Estimated by a model fitted to DFT

estimated r2SCAN+rVV10 run on hexagonal Sc5Ge3(0001)/cubic Pt(110) finished: interfacial work of separation = 5.67 J/m2